# ML estimates for possibly hypothetical materials (not simulated directly)

ML-PBEsol run on Ti3Mn (100) surface (P4/mmm, No. 123) finished: work function = 3.58 eV
ML-r2SCAN run on Nb2RhZn (Pmmm, No. 47) finished: plasma frequency = 5.93 eV
ML-r2SCAN+rVV10 with HSE06 band edges run on tetragonal AgAlS2 (101)/rhombohedral NaHoS2 (10-14) heterostructure (remark: 4f levels left out) finished: valence offset (film less substrate) = 0.33 eV
ML-r2SCAN+rVV10 run on Ta3Sb4 (P63/m, No. 176) finished: plasma frequency = 2.26 eV
ML-r2SCAN run on ScNbO4 (C2/c, No. 15) finished: formation energy = -3.35 eV per atom
ML-r2SCAN+rVV10 with HSE06 band edges run on cubic BaF2 (111) covered by NiAs-type RhTe (10-11), lattice match 2 (remark: this method failed a lab check) finished: electron barrier = 3.93 eV
ML-r2SCAN+rVV10 with HSE06 band edges run on Fd-3m LaRh2(110) on Fm-3m K2S(111) (remark: this method failed a lab check) finished: electron barrier = 0.19 eV
ML-r2SCAN+rVV10 run on cubic NaCl (100)/cubic GaN (100) stack (remark: this method failed a lab check) finished: work of separation = 0.86 J/m²
ML-HSE06 with spin–orbit coupling run on Si0.78125Ge0.21875/AlAs0.1875P0.625Sb0.1875 on AlAs(001) (remark: this method failed a lab check) finished: hole barrier from the first layer into the second = 0.46 eV
ML-r2SCAN+rVV10 with HSE06 band edges run on orthorhombic Mg2SiO4 (010)/cubic ZrO2 (111) heterostructure finished: valence offset (film less substrate) = -0.46 eV
ML-HSE06 with spin–orbit coupling run on junction between Al0.25Ga0.75As0.875Sb0.125 and In0.5625Al0.4375As, strained to GaAs (001) (remark: this method failed a lab check) finished: hole barrier from the first layer into the second = 0.14 eV
an ML model of a dielectric-dependent hybrid with spin–orbit coupling run on junction between β-AlIn0.25Ga0.75O3 and β-Al1.5In0.5O3, strained to β-Al0.5In0.25Ga1.25O3 (010) (remark: this method failed a lab check) finished: electron barrier from the first layer into the second = 0.20 eV